Machine-learning estimates for real and hypothetical materials

formula, space group, method, effective mass (holes) [m_e]
CsCuF6Fe, P1, ML-r²SCAN+U, 16.9
CsNaMgH4, Cmcm, ML-r2SCAN, 1.31
In2Nb12O33Ti, Cmmm, ML-r2SCAN, 4.7
C16H9NO2S, P-1, ML-r²SCAN+rVV10, 6.8
HMgNZn, P1, ML-r2SCAN, 1.23
CdO6PdPt2, P-3m1, ML-r2SCAN, 2.16
F19Mg4SnSr3, C2/c, ML-r2SCAN, 16.0
Ca2MnO6Ta, P-1, ML-r²SCAN+U, 2.35